Calculated results with some random noise added

ferroelectric orthorhombic HfO2, Sc_Hf-Mg_Hf pair by approximate HSE → transition level ε(1-/0) measured from the VBM 0.33 eV
4H-SiC, O_C-B_Si pair by approximate HSE → transition level ε(0/1+) measured from the VBM 2.49 eV